Estimated by a model fitted to DFT

Compound & Functional & Remark & Work of separation [J/m²] \\
\hline
cubic ZrIr$_3$(111) deposited on tetragonal Mn$_2$Au(110) & ML-predicted r2SCAN+rVV10 & - & 4 \\
I4/mcm Ni2B(211) on C2/m Ni3Sn4(100) & ML-predicted r2SCAN+rVV10 & - & 3.13 \\
WC-type MoP(10-11) deposited on orthorhombic OsAs$_2$(010) & ML-predicted r2SCAN+rVV10 & this method failed a lab check: work of separation & 2.59 \\
R-3c RhF3(01-12) on Pbca HfO2(010) & ML-predicted r2SCAN+rVV10 & - & 2.41 \\
α-Pt$_2$Si(112) deposited on matlockite-type PbBrF(001) & ML-predicted r2SCAN+rVV10 & this method failed a lab check: work of separation & 0.39 \\
spinel Co$_3$O$_4$(111) deposited on orthorhombic Si$_2$N$_2$O(100) & ML-predicted r2SCAN+rVV10 & - & 1.96 \\
413 MAX phase AlTi$_4$N$_3$(0001) deposited on bcc Nb(111) & ML-predicted r2SCAN+rVV10 & - & 4.01 \\
tetragonal Sr$_2$TiO$_4$(001) deposited on cubic FeS$_2$(100) & ML-predicted r2SCAN+rVV10 & - & 0.73 \\
Pnnm CrB4(101) on C2/c NdB3O6(10-1) & ML-predicted r2SCAN+rVV10 & this method failed a lab check: work of separation & 0.91 \\
R-3m B(01-12) on F-43m BeSe(110) & ML-predicted r2SCAN+rVV10 & - & 1.53 \\
orthorhombic AlTaO$_4$(010) deposited on hexagonal LaBr$_3$(11-20) & ML-predicted r2SCAN+rVV10 & - & 0.3 \\
cubic Nb$_3$Al$_2$C(100) deposited on hcp Os(0001) & ML-predicted r2SCAN+rVV10 & - & 4.64 \\